Estimates, from a fitted model

Each compound, then its ML-estimated compression modulus [GPa]
AlO5F5 is 14
BeAlH5 is 27
PrNi13 is 160
Y5(CoSb)2 is 71
RbSbPdF6 is 26
rhombohedral P1.57Sb0.43Be3 [R-3m] is 90
hexagonal Re3C [P-6m2] is 400
GaH3 is 9
Sm2Ge2O7 is 140
SrS4Co2 is 57
Fe4As3 is 90
Sr2SmInSe5 is 46
LiF2 is 34
SrTi2TeO5 is 90
EuRu2 is 130
KMnGdO4 is 110